Machine-learning estimates, not calculations

We ran surrogate HSE on a substitutional Be impurity at the Zn site adjacent to a substitutional Ag impurity at the Zn site in sphalerite (zinc sulfide) and found that its binding energy (positive if they attract) (between neutral defects) is 0.26 eV. We ran ML-estimated HSE on a substitutional Mo impurity at the Ga site adjacent to a substitutional C impurity at the O site in beta-gallium oxide and found that its binding energy (positive if they attract) (Fermi level at the host's own trapped hole's level) is -3.16 eV.